Compound  Functional  Remark  E_form [eV atom⁻¹]
a-Se-Te-Si-As (28 at.% Te, 21 at.% Si and 13 at.% As, balance Se)  ML-r²SCAN+D3  a learned potential made the glass  -0.14
a-Te-Se-Si-S (19 at.% Se, 17 at.% Si and 13 at.% S, balance Te)  ML-r²SCAN+D3  a learned potential made the glass  -0.13
a-Al35.3Mg7.2O52.3N5.2  ML-DFT-r2SCAN  a learned potential made the glass  -2.87
a-Si-Sc-O (cation ratio Si:Sc = 97:3)  ML-DFT-r2SCAN  a learned potential made the glass  -2.93